# Properties predicted by machine learning for real and hypothetical materials

ML-DFT (r2SCAN) run on MgAg3Pd2 (R32), (01-12) surface finished: surface energy per unit area = 1.15 J/m^2